Estimates from a network trained on simulations for known or invented materials.

[ML-r²SCAN] Sn2Au4La3 (C2/m, monoclinic): resistivity ρ at 300 K = 76 μΩ cm
[ML-r²SCAN] Ta3B3N (Cmcm, orthorhombic): resistivity ρ at 300 K = 29.6 μΩ cm
[ML-r²SCAN] In2Pt6Ho3 (Im-3m, cubic): resistivity ρ at 300 K = 67 μΩ cm
[ML-PBEsol with spin–orbit coupling] Sc4Tm3Te (Cmmm): resistivity ρ at 300 K = 109 μΩ cm
[ML-PBEsol] In3RuPt (Cmcm, orthorhombic): resistivity ρ at 300 K = 20.4 μΩ cm
[ML-r²SCAN] Ti3CO (C2/c, monoclinic): resistivity ρ at 300 K = 62 μΩ cm
[ML-r²SCAN] Zr2AcB6 (Immm, orthorhombic): resistivity ρ at 300 K = 18.4 μΩ cm
[ML-r²SCAN] V6Co2RuC3 (P-3m1): resistivity ρ at 300 K = 63 μΩ cm
[ML-r²SCAN] MoCu12Zn3As5 (R3m, rhombohedral): resistivity ρ at 300 K = 51 μΩ cm
[ML-PBEsol] InCuNiTi (F-43m, cubic): resistivity ρ at 300 K = 44.5 μΩ cm
[ML-r²SCAN] Sc8Ag5As6AuSe6 (C2/m, monoclinic): resistivity ρ at 300 K = 68 μΩ cm
[ML-r²SCAN] Nb5Ni2C3 (R-3m): resistivity ρ at 300 K = 88 μΩ cm
[ML-r²SCAN] K2Pt2Sm (C2221): resistivity ρ at 300 K = 33.2 μΩ cm
[ML-r²SCAN] TiPtTe4 (P2/m, monoclinic): resistivity ρ at 300 K = 80 μΩ cm
[ML-PBEsol] Cr2FeCoN4 (P-4): resistivity ρ at 300 K = 49 μΩ cm
[ML-r²SCAN] TaCsS3 (P63/mmc, hexagonal): resistivity ρ at 300 K = 111 μΩ cm